Machine-learning estimates for materials that may not exist:

When AgNbO3/LaScO3 on LaInO3(001) is calculated with an ML model of a dielectric-dependent hybrid with spin–orbit coupling (remark: this method failed a lab check), the hole barrier from the first layer into the second is 0.81 eV.
When the interface of β-In0.25Ga1.75O3 with β-Al1.25In0.5Ga0.25O3, pseudomorphic on β-Ga2O3(001) is calculated with an ML model of a dielectric-dependent hybrid with spin–orbit coupling (remark: this method failed a lab check), the hole barrier from the first layer into the second is 0.13 eV.
We ran an ML model of a dielectric-dependent hybrid with spin–orbit coupling on β-Al1.25Ga0.75O3/β-Al1.5In0.5O3 on β-Al1.25In0.5Ga0.25O3(−201) (remark: this method failed a lab check) and found that its hole barrier from the first layer into the second is -0.15 eV.
When the interface of β-AlGaO3 with β-AlIn0.5Ga0.5O3, pseudomorphic on β-Al1.25In0.5Ga0.25O3(010) is calculated with an ML model of a dielectric-dependent hybrid with spin–orbit coupling (remark: this method failed a lab check), the hole barrier from the first layer into the second is 0.06 eV.
We ran an ML model of a dielectric-dependent hybrid with spin–orbit coupling on the interface of β-Al1.25Ga0.75O3 with β-Al1.5Ga0.5O3, pseudomorphic on β-Ga2O3(−201) (remark: this method failed a lab check) and found that its hole barrier from the first layer into the second is 0.08 eV.
When NaSbO3/LaScO3 on KTaO3(001) is calculated with an ML model of a dielectric-dependent hybrid with spin–orbit coupling (remark: this method failed a lab check), the hole barrier from the first layer into the second is -0.65 eV.
When the interface of PbSn0.5Ti0.5O3 with NaSbO3, pseudomorphic on AgSbO3(001) is calculated with an ML model of a dielectric-dependent hybrid with spin–orbit coupling (remark: this method failed a lab check), the hole barrier from the first layer into the second is 1.68 eV.
We ran an ML model of a dielectric-dependent hybrid with spin–orbit coupling on the interface of LaGaO3 with NaTa0.5Sb0.5O3, pseudomorphic on PbTiO3(001) (remark: this method failed a lab check) and found that its hole barrier from the first layer into the second is 0.44 eV.
When the interface of BiGaO3 with Y0.5Bi0.5ScO3, pseudomorphic on SmScO3(001) is calculated with an ML model of a dielectric-dependent hybrid with spin–orbit coupling (remark: this method failed a lab check), the hole barrier from the first layer into the second is 0.05 eV.
We ran an ML model of a dielectric-dependent hybrid with spin–orbit coupling on AgTaO3/Ba0.5Sr0.5HfO3 on KTaO3(001) (remark: this method failed a lab check) and found that its hole barrier from the first layer into the second is 0.91 eV.
We ran an ML model of a dielectric-dependent hybrid with spin–orbit coupling on the interface of KTa0.25Nb0.75O3 with Ba0.5Ca0.5Zr0.25Hf0.75O3, pseudomorphic on Sr0.5Ca0.5SnO3(001) (remark: this method failed a lab check) and found that its hole barrier from the first layer into the second is 0.42 eV.
When Ca0.5Pb0.5TiO3/Ba0.5Sr0.5TiO3 on LSAT(001) is calculated with an ML model of a dielectric-dependent hybrid with spin–orbit coupling (remark: this method failed a lab check), the hole barrier from the first layer into the second is 1.19 eV.
We ran an ML model of a dielectric-dependent hybrid with spin–orbit coupling on KTaO3/BiGaO3 on SrTiO3(001) (remark: this method failed a lab check) and found that its hole barrier from the first layer into the second is -1.07 eV.
We ran an ML model of a dielectric-dependent hybrid with spin–orbit coupling on YSc0.25In0.75O3/KNbO3 on PbZr0.25Ti0.75O3(001) (remark: this method failed a lab check) and found that its hole barrier from the first layer into the second is -0.07 eV.
When the interface of K0.5Ag0.5TaO3 with BaZr0.75Sn0.25O3, pseudomorphic on BiScO3(001) is calculated with an ML model of a dielectric-dependent hybrid with spin–orbit coupling (remark: this method failed a lab check), the hole barrier from the first layer into the second is 0.62 eV.
When the interface of β-Al1.25Ga0.75O3 with β-Al0.75Ga1.25O3, pseudomorphic on β-Al0.25Ga1.75O3(−201) is calculated with an ML model of a dielectric-dependent hybrid with spin–orbit coupling (remark: this method failed a lab check), the hole barrier from the first layer into the second is -0.16 eV.